Formula; Functional; Energy per unit interface area [J m⁻²]
YIr on SiGe(001); ML-r2SCAN meta-GGA; -0.12
La2Ni3 contact to BP(001); ML-r2SCAN meta-GGA; -0.65
LaRh2 contact to 6H-SiC(0001); ML-r2SCAN meta-GGA; 0.91
Ti2Pd3 contact to Ga2AsP(001); ML-r2SCAN meta-GGA; 0.35